Values estimated by a neural network for possibly hypothetical materials:

| formula | symmetry | functional | estimated VBM–CBM gap [eV] |
|---|---|---|---|
| InAl4N5 | Cc | ML-hybrid DFT (HSE06) | 3.99 |
| KHg2AlTe4 | I-42m | ML-hybrid DFT (HSE06) | 1.05 |
| Cu3PtSe4 | P3m1 | ML-hybrid DFT (HSE06) | 0.00 |
| CdS2O5 | Pbcn | ML-hybrid DFT (HSE06) | 4.98 |
| W2MoTe4Se2 | P-6m2 | ML-hybrid DFT (HSE06) | 0.65 |
| Y4GeTe3 | I4/mmm | ML-hybrid DFT (HSE06) | 0.00 |
| Ag2AlIO6 | R3 | ML-hybrid DFT (HSE06) | 1.99 |
| Sr2LaVO6 | Fm-3m | ML-hybrid DFT (HSE06) | 2.79 |
| Cs2NiSnS4 | C2/c | ML-hybrid DFT (HSE06) | 2.69 |
| Ag7Nb8O24 | R3m | ML-hybrid DFT (HSE06) | 0.00 |
| TlNbI4Br2 | P1 | ML-GW (G0W0 from HSE06) | 1.91 |
| Mg4MnFeSb4Rh2 | R3m | ML-hybrid DFT (HSE06) | 0.00 |